Estimated by a model fitted to DFT

We ran ML-estimated HSE06 on substitutional Cu on the Al sublattice paired with a Sr atom occupying an Al site in alpha-Al2O3 (R-3c) (remark: shallow levels aren't counted) and found that its +1/0 ionization level above the VBM is 0.85 eV.
We ran ML-HSE06 on a complex of Ca in place of one Ga atom and a Sc atom occupying a Ga site in β-Ga2O3 (C2/m) (remark: shallow levels aren't counted) and found that its ε(0/-1) referenced to the valence band edge is 0.81 eV.